Estimates from a network trained on simulations for materials that may not exist:

Calculations on 1L-HfSe2 supported on 1T-TaS2 with ML-r2SCAN+rVV10 with HSE06 band edges (remark: this method failed a lab check) yield an n-type Schottky barrier height of 0.46 eV.
Calculations on an Ag3Ta gate on a-HfSiO4 with ML-r2SCAN (remark: a learned potential made the glass) yield a W_sep (unrelaxed) of 0.40 J/m^2.
Calculations on ReRb3O5 [P2_12_12_1, orthorhombic] with ML-r2SCAN0 (remark: without LO-TO splitting) yield a top zone-centre optical mode of 935 cm⁻¹.
With ML-HSE06 + spin-orbit coupling, we obtain for In0.5Ga0.5P/In0.3125Al0.6875As, pseudomorphic on GaAs(001) (remark: this method failed a lab check) a conduction band offset Ec(In0.3125Al0.6875As) − Ec(In0.5Ga0.5P) of 0.05 eV.